These calculated values have been blurred a little, so none is exact

{"compound": "ferroelectric orthorhombic hafnium oxide", "system": "defect pair of a N-for-O substitution and a C-for-O substitution", "method": "approximate hybrid DFT (HSE06)", "pair binding energy (positive = bound) for (C_O–N_O)⁰ from C_O⁺¹ + N_O⁻¹ [eV]": 2.3}